Surrogate-model predictions

According to ML-predicted r²SCAN+rVV10, TiSi2(010) [Cmcm]/trigonal SrMg2N2(10-11) (remark: this method failed a lab check: work of separation) has a W_sep of 1.68 J m⁻².

At the ML-predicted r²SCAN+rVV10 level, cubic Al(110)/hexagonal PbI2(0001) [4H polytype] (remark: this method failed a lab check: work of separation) shows a W_sep of 0.29 J m⁻².

According to ML-predicted r²SCAN+rVV10, Pmmn Ag3Sn(001) on Fd-3m LiGa(111) has a W_sep of 1.21 J m⁻².

At the ML-predicted r²SCAN+rVV10 level, I-42d CdSiAs2(101) on F-43m ZnTe(100) shows a W_sep of 0.53 J m⁻².

According to ML-predicted r²SCAN+rVV10, cubic Pd(111)/monoclinic BaBiO3(001) (remark: this method failed a lab check: work of separation) has a W_sep of 1.16 J m⁻².

At the ML-predicted r²SCAN+rVV10 level, tetragonal SrZnF4(001)/orthorhombic Gd3NbO7(010) shows a W_sep of 1.43 J m⁻².

According to ML-predicted r²SCAN+rVV10, rhombohedral MoB2(10-14)/cubic Nb3Te(100) has a W_sep of 3.51 J m⁻².

According to ML-predicted r²SCAN+rVV10, R-3m Ca2PI(10-14) on F-43m AlAs(110) has a W_sep of 0.58 J m⁻².

At the ML-predicted r²SCAN+rVV10 level, monoclinic Nb2Se(001)/cubic La(111) shows a W_sep of 1.84 J m⁻².

At the ML-predicted r²SCAN+rVV10 level, orthorhombic FeAl6(001)/rhombohedral Bi2Te2S(0001) (remark: this method failed a lab check: work of separation) shows a W_sep of 0.66 J m⁻².

At the ML-predicted r²SCAN+rVV10 level, R-3m Ba3V2O8(0001) on P63mc GaN(11-20) shows a W_sep of 0.72 J m⁻².

At the ML-predicted r²SCAN+rVV10 level, cubic C(110)/tetragonal TlAlF4(001) shows a W_sep of 0.36 J m⁻².

According to ML-predicted r²SCAN+rVV10, tetragonal BaNb4O6(001)/orthorhombic FeAl3Si2(001) has a W_sep of 2.27 J m⁻².

According to ML-predicted r²SCAN+rVV10, cubic TaRuSb(100)/cubic Na3OCl(100) has a W_sep of 1.72 J m⁻².

According to ML-predicted r²SCAN+rVV10, P6/mmm YSi2(11-20) on R-3m NaTmS2(0001) (remark: this method failed a lab check: work of separation) has a W_sep of 0.77 J m⁻².

At the ML-predicted r²SCAN+rVV10 level, C2/m TaSb2(20-1) on Cmcm CaAg(111) shows a W_sep of 1.64 J m⁻².

According to ML-predicted r²SCAN+rVV10, monoclinic MoO2(010)/cubic NbIr3(111) has a W_sep of 2.78 J m⁻².

According to ML-predicted r²SCAN+rVV10, the Si-terminated V3Si(111)–Al(111) interface (remark: this method has passed no lab check, and failed one on pairs that react) has a W_sep of 2.83 J m⁻².

At the ML-predicted r²SCAN+rVV10 level, P63/mcm Ti5Si3(10-11) on I4/mcm Mo2B(101) shows a W_sep of 5.1 J m⁻².

According to ML-predicted r²SCAN+rVV10, tetragonal VNi3(001)/trigonal AgScSe2(10-12) (remark: this method failed a lab check: work of separation) has a W_sep of 2.16 J m⁻².

At the ML-predicted r²SCAN+rVV10 level, Pbcn V2C(110) on Pna21 MgSiN2(010) (remark: this method failed a lab check: work of separation) shows a W_sep of 3.05 J m⁻².

According to ML-predicted r²SCAN+rVV10, cubic CuAu3(110)/tetragonal Si3Ge(112) [diamond structure (110)] (remark: this method failed a lab check: work of separation) has a W_sep of 2.69 J m⁻².

At the ML-predicted r²SCAN+rVV10 level, tetragonal FePt(101)/orthorhombic BaGeO3(001) (remark: this method failed a lab check: work of separation) shows a W_sep of 0.84 J m⁻².

At the ML-predicted r²SCAN+rVV10 level, TaN(10-11) [P-6m2]/hexagonal Ti2GaC(0001) shows a W_sep of 4.37 J m⁻².